Task: estimate the ML-r2SCAN meta-GGA result for the Th-Zr-Ti-Co compound Th2Zr2Ti17Co17 (Ia-3).
Answer: Im ε_inter at ħω = 1.5 eV 29

Task: estimate the ML-r2SCAN meta-GGA result for La3In (Pmmn).
Answer: Im ε_inter at ħω = 1.5 eV 34

Task: estimate the ML-r2SCAN+rVV10 result for ScSbN (P42/nnm).
Answer: Im ε_inter at ħω = 1.5 eV 6.2

Task: estimate the ML-r2SCAN meta-GGA result for nickel chromium osmium oxide (Ni14CrOsO16) (Pmmm).
Answer: Im ε_inter at ħω = 1.5 eV 4.0

Q: What does ML-r2SCAN meta-GGA give for Ca3Pd2In3 (C2/m)?
A: The Im ε_inter at ħω = 1.5 eV is 18.

Q: What does ML-r2SCAN meta-GGA give for the Nd-La-Ga-Co compound NdLaGaCo (Amm2)?
A: The Im ε_inter at ħω = 1.5 eV is 25.

Q: What does ML-r2SCAN+rVV10 give for CsCl-type ThBi?
A: The Im ε_inter at ħω = 1.5 eV is 17.

Q: What does ML-r2SCAN meta-GGA give for Ti10Nb3Ga7Rh (P-3m1)?
A: The Im ε_inter at ħω = 1.5 eV is 30.

Q: What does ML-r2SCAN meta-GGA give for the Sr-Ga compound SrGa7 (Pm-3m)?
A: The Im ε_inter at ħω = 1.5 eV is 38.

Q: What does ML-r2SCAN meta-GGA give for the Ca-Mg-Ag-Nb compound Ca2MgAg3Nb4 (P-4m2)?
A: The Im ε_inter at ħω = 1.5 eV is 25.

Task: estimate the ML-r2SCAN meta-GGA result for MnCr6Mg (P4/mmm).
Answer: Im ε_inter at ħω = 1.5 eV 23

Q: What does ML-r2SCAN meta-GGA give for strontium rhodium platinum antimonide (Sr2RhPt3Sb4) (P-4m2)?
A: The Im ε_inter at ħω = 1.5 eV is 17.

Q: What does ML-r2SCAN meta-GGA give for the Be-La-Pt compound Be2La2Pt (I4/mmm)?
A: The Im ε_inter at ħω = 1.5 eV is 25.

Task: estimate the ML-r2SCAN meta-GGA result for the Sr-Sc-Ga-Al compound Sr2Sc4Ga3Al (P-4m2).
Answer: Im ε_inter at ħω = 1.5 eV 22

Q: What does ML-r2SCAN meta-GGA give for Mg2Al3In2Cu2Sn (Cmmm)?
A: The Im ε_inter at ħω = 1.5 eV is 37.

Task: estimate the ML-r2SCAN meta-GGA result for the Hf-Zn-Al compound HfZnAl4 (Cmmm).
Answer: Im ε_inter at ħω = 1.5 eV 42